Output of a DFT surrogate

[ML-r²SCAN+rVV10 with HSE06 band edges] cubic CoAl2O4(111)/fluorite CaF2(111) interface: VBM of CoAl2O4 relative to CaF2 = 4.1 eV
[ML-r²SCAN+rVV10 with HSE06 band edges] orthorhombic Sr2PdO3(001)/orthorhombic PbBr2(001) interface: VBM of Sr2PdO3 relative to PbBr2 = 1.5 eV
[ML-r²SCAN+rVV10 with HSE06 band edges] rhombohedral AlF3(01-12)/trigonal SiO2(10-10) interface: VBM of AlF3 relative to SiO2 = -1.8 eV
[ML-r²SCAN+rVV10 with HSE06 band edges] tetragonal SnO2(101)/fergusonite GdNbO4(110) interface (remark: 4f levels left out): VBM of SnO2 relative to GdNbO4 = -0.4 eV
[ML-r²SCAN+rVV10 with HSE06 band edges] cubic Ba2MgWO6(110)/cubic TiCoSb(110) interface: VBM of Ba2MgWO6 relative to TiCoSb = -3.3 eV
[ML-r²SCAN+rVV10 with HSE06 band edges] cubic Xe(100)/cubic InAs(110) interface: VBM of Xe relative to InAs = -3.2 eV
[ML-r²SCAN+rVV10 with HSE06 band edges] cubic Bi4Si3O12(110)/orthorhombic SrZrO3(101) interface: VBM of Bi4Si3O12 relative to SrZrO3 = 0.1 eV
[ML-r²SCAN+rVV10 with HSE06 band edges] monoclinic Ag2SiS3(001)/cubic GaAs(111)B interface: VBM of Ag2SiS3 relative to GaAs = -1.4 eV
[ML-r²SCAN+rVV10 with HSE06 band edges] orthorhombic perovskite NaMgF3(001)/cubic Y2O3(110) interface: VBM of NaMgF3 relative to Y2O3 = -3.4 eV
[ML-r²SCAN+rVV10 with HSE06 band edges] trigonal CaCd2Sb2(0001)/hexagonal WSe2(0001) interface: VBM of CaCd2Sb2 relative to WSe2 = 1.2 eV
[ML-r²SCAN+rVV10 with HSE06 band edges] monoclinic BiO2(111)/cubic Si(111) interface, coincidence cell 2: VBM of BiO2 relative to Si = -1.5 eV
[ML-r²SCAN+rVV10 with HSE06 band edges] cubic NaBr(110)/rhombohedral MgPdF6(0001) interface, coincidence cell 2: VBM of NaBr relative to MgPdF6 = 3.0 eV
[ML-r²SCAN+rVV10 with HSE06 band edges] Ruddlesden-Popper Ba2ZrS4(001)/rhombohedral BaSnF6(11-20) interface: VBM of Ba2ZrS4 relative to BaSnF6 = 5.4 eV
[ML-r²SCAN+rVV10 with HSE06 band edges] tetragonal YPO4(100)/hexagonal WSe2(0001) interface: VBM of YPO4 relative to WSe2 = -3.6 eV
[ML-r²SCAN+rVV10 with HSE06 band edges] Fm-3m LiF(100) on Cmcm La3TaO7(001): VBM of LiF relative to La3TaO7 = -3.5 eV
[ML-r²SCAN+rVV10 with HSE06 band edges] pyrochlore La2Zr2O7(110)/chalcopyrite CaGeN2(001) interface: VBM of La2Zr2O7 relative to CaGeN2 = -1.8 eV
[ML-r²SCAN+rVV10 with HSE06 band edges] cubic ZnS(100)/monoclinic AlNbO4(20-1) interface: VBM of ZnS relative to AlNbO4 = 1.5 eV
[ML-r²SCAN+rVV10 with HSE06 band edges] trigonal MgBe2N2(0001)/trigonal PtS2(0001) interface: VBM of MgBe2N2 relative to PtS2 = 0.2 eV
[ML-r²SCAN+rVV10 with HSE06 band edges] tetragonal Cu2WS4(001)/orthorhombic Zn2SnO4(001) [spinel (100)] interface: VBM of Cu2WS4 relative to Zn2SnO4 = -0.2 eV
[ML-r²SCAN+rVV10 with HSE06 band edges] zircon-type TaBO4(100)/cubic SrSe(100) interface: VBM of TaBO4 relative to SrSe = -3.3 eV
[ML-r²SCAN+rVV10 with HSE06 band edges] X1-La2SiO5(100)/tetragonal InGaAs2(100) [zincblende (110)] interface: VBM of La2SiO5 relative to InGaAs2 = -3.0 eV
[ML-r²SCAN+rVV10 with HSE06 band edges] Fm-3m CrN(100) on Fm-3m ScN(100): VBM of CrN relative to ScN = -0.2 eV
[ML-r²SCAN+rVV10 with HSE06 band edges] trigonal MgI2(0001)/tetragonal BaTiO3(110) interface: VBM of MgI2 relative to BaTiO3 = 0.2 eV
[ML-r²SCAN+rVV10 with HSE06 band edges] tetragonal Pb2ZrTiO6(100) [perovskite (110)]/spinel ZnRh2O4(110) interface: VBM of Pb2ZrTiO6 relative to ZnRh2O4 = -0.7 eV